{"compound": "Rh (111)/1L-ZrNCl contact", "method": "ML-r2SCAN+rVV10 with HSE06 band edges", "remark": "this method failed a lab check", "electron barrier [eV]": 0.25}